Estimated by a model fitted to DFT

| Crystal | Method | Remark | Work of separation [J/m²] |
|---|---|---|---|
| Sr₃BiN(110) with an Ag(111) overlayer | ML-estimated r2SCAN+rVV10 | this method failed a lab check: work of separation | 0.84 |
| SmRh(111) with a TiRu(111) overlayer | ML-estimated r2SCAN+rVV10 | - | 4.01 |
| Pm-3m YMg(100) on I41/a CaZnF4(001) | ML-estimated r2SCAN+rVV10 | this method failed a lab check: work of separation | 2.19 |
| Ag₂SO₄(011) with a Hf₅Ge₃(10-10) overlayer | ML-estimated r2SCAN+rVV10 | this method failed a lab check: work of separation | 2.79 |
| Rb₂O(111) with an As₂S₃(010) overlayer | ML-estimated r2SCAN+rVV10 | - | 0.42 |
| Al3Sc(111) on PtCoO2(11−20) (delafossite structure) | ML-estimated r2SCAN+rVV10 | this method has passed no lab check, and failed one on pairs that react | 3.52 |
| Ti₃Se₄(10-10) with a PdCoO₂(01-15) overlayer | ML-estimated r2SCAN+rVV10 | - | 2.32 |
| Pb(001) on NiSi(210) (MnP structure) | ML-estimated r2SCAN+rVV10 | this method has passed no lab check, and failed one on pairs that react | 1.56 |